Y2FeGa6 (Cm)
functional: ML-DFT (r2SCAN)
longitudinal sound velocity vL: 4.63 km/s